Surrogate-model predictions

Crystal  Symmetry  System  Functional  Remark  Result
β-Si3N4  -  interstitial H next to interstitial Mn  ML-estimated HSE06  shallow levels aren't counted  (0/-1) level measured from the valence band maximum 4.37 eV
Cu2O  Pn-3m  nearest-neighbor pair of a H atom at an interstitial site and Si replacing a Cu atom  ML-estimated HSE06  -  binding energy at E_F = mid-gap 0.73 eV
rhombohedral LaAlO3  -  As atom occupying an O site next to Be substituting for Al  ML-HSE06  shallow levels aren't counted  +2/0 thermodynamic level (from VBM) 2.19 eV
cubic BAs  F-43m  Be on B's site next to Cl on As's site  ML-predicted HSE06  -  binding energy (attraction positive) for Be_B(-1) + Cl_As(+2) → Be_B–Cl_As(+1) 1.77 eV
m-HfO2  -  Te_O substitutional defect and a single N interstitial side by side  ML-estimated HSE06  shallow levels aren't counted  location of ε(+4/+3) above the valence band edge 1.15 eV
wurtzite ZnO  P63mc  chlorine on the oxygen site next to indium substituting for zinc  ML-predicted HSE06  -  binding energy (positive if they attract) (between neutral defects) -0.79 eV
bixbyite Y2O3  -  Ga-on-Y substitution in the first coordination shell of a vacancy left by a missing O atom  ML-estimated HSE06  shallow levels aren't counted  ε(-1/-2) − E_V 5.1 eV
cubic CeO2  -  interstitial Cu atom as a nearest neighbour of Li occupying one Ce site  surrogate HSE06  -  neutral binding energy 4.97 eV